Estimated by a model fitted to DFT

crystal, space group, system, theory, result
Ge, Fd-3m, "palladium hopping via vacancies, diamond-cubic, on Ge's site, paired with a vacancy of Ge, charge 0", ML-predicted r2SCAN, kinetic barrier to long-range diffusion 0.94 eV
rutile TiO2, -, vacancy-assisted F on O sites (with V_O) with charge +3, estimated HSE06, migration barrier 0.97 eV
ZnO, P63mc, "Ni migration by the interstitial mechanism, wurtzite, charge 0", ML-predicted r2SCAN, migration barrier 0.77 eV